Approximate values from a learned model for materials that may not exist (not simulated directly).

| crystal | symmetry | system | functional | remark | result |
|---|---|---|---|---|---|
| V2Co2BaO8 | R-3 | - | ML-r²SCAN+U and HSE06 | - | static permittivity 11.6 |
| Si(110) covered by Ag3Sn, with segregated Ge | - | - | ML-r²SCAN | - | interface energy 0.84 J/m² |
| ML WSi2N4 supported on NbS2 | - | - | ML-r²SCAN+rVV10 | - | unrelaxed work of separation 0.33 J/m² |
| InxAl1−xP (x = 0.6875)/Ge heterojunction, pseudomorphic on Ge(001) | - | - | ML-HSE06 with spin–orbit coupling | this method failed a lab check | electron barrier from the first layer into the second -0.28 eV |
| LaO(O2) | P-4m2 | - | an ML model of an optimally tuned hybrid with spin-orbit coupling | - | estimated band gap 3.80 eV |
| Rh6MnCr(110) slab | P4/mmm | - | ML-RPBE | - | adsorption energy of H by RPBE -0.46 eV |
| IrBaO3(110) slab | Pnma | - | an ML model of the study of adsorption in HSE06+D4 (starting from r²SCAN's structures) | - | adsorption energy of H by HSE06+D4 -1.25 eV |
| BiYO3/AgTaO3 heterojunction, pseudomorphic on Sr0.5Pb0.5HfO3(001) | - | - | an ML model of a dielectric-dependent hybrid with spin–orbit coupling | this method failed a lab check | electron barrier from the first layer into the second -0.78 eV |
| AgInCa2Se4 | R3m | Mg on the In site | ML-HSE | further charges may be stable | transition level above valence band (0/-1) 0.13 eV |
| Al2Cu2TeSe3 | C2 | H interstitial | ML-r²SCAN with HSE06 band edges | further charges may be stable | transition level above valence band (0/-1) 0.88 eV |
| GaIr | Pm-3m | Ga/Ir site exchange, charge: 0 | ML-r²SCAN | - | energy to exchange two nearby atoms 2.40 eV |
| hexagonal La(0001) deposited on cubic AlSb(110) | - | - | ML-r²SCAN+rVV10 with HSE06 band edges | this method failed a lab check | electron barrier 0.81 eV |
| Mo(110) on Ta-terminated TaN(10−11) (tungsten carbide type) | - | - | ML-r²SCAN+rVV10 | this method failed a lab check | work of separation 4.74 J/m² |
| Sn impurity in W at T = 600 K | - | - | ML-r²SCAN | - | free energy of segregation to grain boundaries -1.55 eV |
| Ag2CsPSe4 | I-42m | - | ML-r²SCAN+rVV10 | - | estimated band gap 0.92 eV |
| a-W56Cu35Al9 | - | - | ML-r²SCAN | a learned potential made the glass; the modulus is about 15% above a fully relaxed glass's | Young's modulus 169 GPa |
| crystalline Mo3ScN4/a-HfO2 interface | - | - | ML-r²SCAN | a learned potential made the glass; this method failed a lab check | effective work function 3.78 eV |
| Pm-3m TiRe(100) on I222 Ag2BaSnS4(010) | - | - | ML-r²SCAN+rVV10 with HSE06 band edges | this method failed a lab check | electron barrier 0.89 eV |
| melt-quenched amorphous Al10Se48Te42 | - | - | ML-r²SCAN+rVV10 | a learned potential made the glass | Young's modulus 18.5 GPa |
| Pm-3m NiAl(110) on Pmc21 AlGaN2(100) [wurtzite (11-20)] | - | - | ML-r²SCAN+rVV10 with HSE06 band edges | this method failed a lab check | electron barrier 1.98 eV |
| ML GaTe supported on Mg(10-10) | - | - | ML-r²SCAN+rVV10 | - | unrelaxed work of separation 0.32 J/m² |
| amorphous Co69P23Hf8 | - | - | ML-r²SCAN | a learned potential made the glass | formation energy -0.27 eV/atom |
| β-(AlxGa1−x)2O3 (x = 0.625)/β-(AlxGa1−x)2O3 (x = 0.375) heterojunction, pseudomorphic on β-Al1.5Ga0.5O3(010) | - | - | an ML model of a dielectric-dependent hybrid with spin–orbit coupling | this method failed a lab check | hole barrier from the first layer into the second -0.09 eV |
| GaZn10CuS12 | P3 | - | ML-HSE06 with spin-orbit coupling where it matters, averaged at 300 K, over all directions | - | mean hole mass in HSE06 1.59 mₑ |
| Co2TiHfSrO8 | P21 | - | ML-r²SCAN+U | - | energy of formation -2.64 eV per atom |
| Si(110) covered by TaV2, with segregated Ir | - | - | ML-r²SCAN | - | interface energy -0.33 J/m² |
| amorphous Y57Zr26Ta17 | - | - | ML-r²SCAN | a learned potential made the glass | formation energy 0.23 eV/atom |
| Ca6N3IBr2(0001) slab | P-3m1 | - | ML-r²SCAN | - | ionization potential 5.69 eV |
| AlP/GaAs0.8125P0.1875 on GaP(001) | - | - | ML-HSE06 with spin–orbit coupling | this method failed a lab check | electron barrier from the first layer into the second 0.60 eV |
| C14H28CoGe2O12(100) slab | P-1 | from the bulk band edges | ML-r²SCAN+U+rVV10 | - | ionization potential 5.24 eV |
| Cu(111) on TiSi2(010) (C49 type) | - | - | ML-r²SCAN+rVV10 | this method failed a lab check | work of separation 3.05 J/m² |
| AlxGa1−xSb (x = 0.5)/In0.1875Al0.3125Ga0.5Sb heterojunction, pseudomorphic on InAs(001) | - | - | ML-HSE06 with spin–orbit coupling | this method failed a lab check | hole barrier from the first layer into the second -0.15 eV |